Machine-learning estimates for materials that may not exist (not simulated directly):

When TiIr3 (space group P63/mmc) is calculated with ML-r²SCAN, the mean sound speed is 3.42 km/s.
When TaNb2Co2 (space group P4/mbm) is calculated with ML-r²SCAN, the mean sound speed is 3.12 km/s.
We ran ML-r²SCAN on Ba2PdZnAl6 (space group R-3m) and found that its mean sound speed is 3.22 km/s.
When Tl2SnF4 (space group P2_1/m) is calculated with ML-r²SCAN, the mean sound speed is 1.157 km/s.
When Zn2Si2SnO7 (space group Cmcm) is calculated with ML-r²SCAN, the mean sound speed is 3.03 km/s.
We ran ML-r²SCAN on CaY2Au3 (space group P4/mmm) and found that its mean sound speed is 1.96 km/s.
When Zr2V3Pt (space group R-3m) is calculated with ML-r²SCAN, the mean sound speed is 3.23 km/s.
When Ba2LaCu4N8 (space group Cmmm) is calculated with ML-r²SCAN, the mean sound speed is 3.05 km/s.